These calculated values have been blurred a little, so none is exact

approximate HSE06 gives an interstitial H atom directly beside Zn substituting for Al in α-Al2O3 a binding energy for Zn_Al(+1) + H_i(+1) → Zn_Al–H_i(+2) of 0.37 eV. approximate HSE06 predicts that Mg on B's site next to Mg on B's site in h-BN (P63/mmc) (remark: the host may rearrange around Mg_B–Mg_B(+1); Mg_B–Mg_B can rearrange into a lower defect) has a binding energy for Mg_B(0) + Mg_B(+1) → Mg_B–Mg_B(+1) of 2.71 eV.